Surrogate-model predictions

CdBr2 (0001) [4H polytype] grown on CaS (100) / ML-estimated r2SCAN+rVV10 / work of separation (WoS) 0.3 J m⁻²
Pm-3m TiTc(111) on Pnma HfSi(001) / ML-estimated r2SCAN+rVV10 / work of separation (WoS) 4.5 J m⁻²
Fm-3m Ir(100) on Cmcm V2B3(010) / ML-estimated r2SCAN+rVV10 / work of separation (WoS) 6.1 J m⁻²
CoAl (110) deposited on YPO4 (100) / ML-estimated r2SCAN+rVV10 (remark: this method failed a lab check: a work of adhesion's change between two substrates) / interfacial cleavage energy 0.8 J m⁻²
Sr3P2O8 (0001) grown on CaMg2N2 (0001) / ML-estimated r2SCAN+rVV10 / work of separation (WoS) 0.6 J m⁻²
Hf3Te2 (001) grown on ZrRu (100) / ML-estimated r2SCAN+rVV10 / work of separation (WoS) 1.8 J m⁻²
I-42d CuGaSe2(110) on R3c BiFeO3(11-20) / ML-estimated r2SCAN+rVV10 / work of separation (WoS) 1.2 J m⁻²
Cu (110) grown on ZrRh3 (110) / ML-estimated r2SCAN+rVV10 / work of separation (WoS) 3.7 J m⁻²